Machine-learning estimates for known or invented materials.

ML-r²SCAN predicts that a (110)-oriented surface of GaHfF6 (I4/mmm) has a surface energy of 0.17 J m-2.
ML-r²SCAN gives PtGe2 on InGaAs2(110) an areal energy density of the interface of 0.64 J m-2.
ML-r²SCAN gives BaGe2F10 (C2/c) an average electron effective mass of 0.69 m0.
ML-r²SCAN+rVV10 predicts that a film of PtSi(101) on ThGe(100) (remark: this method failed a lab check) has a work of separation of 2.43 J m-2.
ML-r²SCAN predicts that Ti4P3S (P63/mmc) has an enthalpy of formation of -1.39 eV per atom.
ML-r²SCAN+rVV10 with HSE06 band edges gives Pt(001) on GeO2(101) (rutile structure) an electron injection barrier of 1.10 eV.
ML-r²SCAN predicts that Cr3FeCo4 (I4/mmm) has a predicted energy band gap of 0.00 eV.
ML-HSE06 gives amorphous Ga11Sb16Te58Se15 (remark: a learned potential made the glass) a predicted gap without tail states of 1.30 eV.
ML-r²SCAN+rVV10 gives amorphous GeSiSb (atomic ratio Ge:Si:Sb = 7:8:85) (remark: a learned potential made the glass) a formation energy per atom of 0.13 eV per atom.
ML-r²SCAN predicts that a neutral missing Al atom in ZrIr2Al (I4/mmm) (Al-rich limit) has a formation energy E_f of 3.15 eV.
an ML model of a learned potential predicts that amorphous Y–Si–O–N (23.7 at.% Y, 17.2 at.% Si, 37.2 at.% O and 21.9 at.% N) has a density of 4.36 g/cm³.
ML-r²SCAN+rVV10 gives amorphous WSbSe (atomic ratio W:Sb:Se = 29:9:62) (remark: a learned potential made the glass) a Young's modulus (Y) of 39.0 GPa.